Neural-network predictions for possibly hypothetical materials:

titanium aluminide (101) in contact with FeSi-type cobalt monosilicide (001) / ML-r2SCAN+rVV10 (remark: this method failed a lab check) / work of separation: 3.69 J/m^2
Al3Sc(111) on YOF(0001) (rhombohedral oxyfluoride structure) / ML-r2SCAN+rVV10 (remark: this method failed a lab check) / work of separation: 0.43 J/m^2
titanium nitride (001) in contact with VSi-terminated A15-type trivanadium silicide (001) / ML-r2SCAN+rVV10 (remark: this method failed a lab check) / work of separation: 2.71 J/m^2
Ir(111) on SnO2-ended BaSnO3(001) (cubic perovskite structure) / ML-r2SCAN+rVV10 (remark: this method failed a lab check) / work of separation: 1.93 J/m^2
hafnium(0001) in contact with Zr-terminated orthorhombic perovskite-type strontium zirconate (010) / ML-r2SCAN+rVV10 (remark: this method failed a lab check) / work of separation: 2.04 J/m^2
calcium(111) in contact with FeSi-type cobalt monosilicide (110) / ML-r2SCAN+rVV10 (remark: this method failed a lab check) / work of separation: 2.37 J/m^2
K(110) on W5Si3(101) (W5Si3 structure) / ML-r2SCAN+rVV10 (remark: this method failed a lab check) / work of separation: 1.23 J/m^2
niobium(110) in contact with α-MoB-type molybdenum monoboride (112) / ML-r2SCAN+rVV10 (remark: this method failed a lab check) / work of separation: 4.79 J/m^2
Ni(111) on BP(110) (zinc blende structure) / ML-r2SCAN+rVV10 (remark: this method failed a lab check) / work of separation: 3.14 J/m^2
nickel(001) in contact with rhenium diboride-type rhenium diboride (11−20) / ML-r2SCAN+rVV10 (remark: this method failed a lab check) / work of separation: 5.25 J/m^2
gallium(010) in contact with MnP-type platinum silicide (011) / ML-r2SCAN+rVV10 (remark: this method failed a lab check) / work of separation: 2.07 J/m^2
Ir(111) on Al-ended AlB2(0001) (aluminium diboride structure) / ML-r2SCAN+rVV10 (remark: this method failed a lab check) / work of separation: 4.44 J/m^2
lead(001) in contact with anti-anatase-type dimolybdenum nitride (101) / ML-r2SCAN+rVV10 (remark: this method failed a lab check) / work of separation: 1.67 J/m^2
Cu3Au(111) on SnO2(110) (rutile structure) / ML-r2SCAN+rVV10 (remark: this method failed a lab check) / work of separation: 1.48 J/m^2
Ce(111) on NaCl(001) (rock salt structure) / ML-r2SCAN+rVV10 (remark: this method failed a lab check) / work of separation: 0.41 J/m^2
copper(001) in contact with matlockite-type lanthanum oxybromide (001) / ML-r2SCAN+rVV10 (remark: this method failed a lab check) / work of separation: 0.44 J/m^2
CuZn(110) in contact with Hf-terminated orthorhombic perovskite-type strontium hafnate (101) / ML-r2SCAN+rVV10 (remark: this method failed a lab check) / work of separation: 1.16 J/m^2
CuPd(110) on Mo-ended Mo3Si(001) (A15 structure) / ML-r2SCAN+rVV10 (remark: this method failed a lab check) / work of separation: 3.79 J/m^2
nickel(001) in contact with B-type pentoxide-type tantalum pentoxide (111) / ML-r2SCAN+rVV10 (remark: this method failed a lab check) / work of separation: 1.49 J/m^2
CoAl(110) on VB(111) (CrB structure) / ML-r2SCAN+rVV10 (remark: this method failed a lab check) / work of separation: 4.37 J/m^2
rhenium(0001) in contact with orthorhombic perovskite-type sodium tantalate (120) / ML-r2SCAN+rVV10 (remark: this method failed a lab check) / work of separation: 1.21 J/m^2
gold(111) in contact with rock salt-type zirconium carbide (001) / ML-r2SCAN+rVV10 (remark: this method failed a lab check) / work of separation: 2.03 J/m^2
CuZn(110) in contact with CrB-type niobium monoboride (010) / ML-r2SCAN+rVV10 (remark: this method failed a lab check) / work of separation: 3.64 J/m^2
strontium(111) in contact with rock salt-type sodium fluoride (110) / ML-r2SCAN+rVV10 (remark: this method failed a lab check) / work of separation: 0.62 J/m^2